Q: What does ML-r²SCAN give for Ba3SrPdO6 (R-3c)?
A: The dimensionless Fröhlich hole–phonon coupling constant is 3.6.